ML-r2SCAN+rVV10 predicts that the Ir(001)/ZnO(11−20) interface (remark: this method failed a lab check) has an ideal work of separation (W_sep) of 2.0 J m-2.